Calculated results with some random noise added

Q: What does approximate HSE06 give for a complex of one Zr atom in place of a host Hf atom and a vacancy on the Hf sublattice at nearest-neighbour separation in monoclinic HfO2 (remark: the host may rearrange around Zr_Hf–v_Hf(-1); Zr_Hf–v_Hf(-4) may not be converged)?
A: The ε(-1/-4) − E_V is 2.33 eV.

Task: estimate the approximate HSE06 result for C on Si's site next to Cl on C's site in 4H-SiC (remark: C_Si–Cl_C can rearrange into a lower defect).
Answer: ε(+2/+1) − E_V 1.75 eV

Task: estimate the approximate HSE06 result for a nearest-neighbor pair of a F_i interstitial and the silicon vacancy in silicon.
Answer: transition level above valence band (0/-1) 1.01 eV

Task: estimate the approximate HSE06 result for Sc in place of one Ga atom beside substitutional Ca on the Ga sublattice in alpha-GaN.
Answer: location of ε(0/-1) above the valence band edge 0.38 eV

Q: What does approximate HSE06 give for Sr substituting for Zr paired with Ta at a Zr site in m-ZrO2 (remark: the host may rearrange around Sr_Zr–Ta_Zr(+1))?
A: The location of ε(+1/-1) above the valence band edge is 0.58 eV.